Formula; Symmetry; System; Method; Remark; ε(0/-) − Ev [eV]
GaInRbAgTe₄; I-4, #82; rubidium-site vacancy (V_Rb); ML-HSE06 hybrid DFT; further charges may be stable; 0.0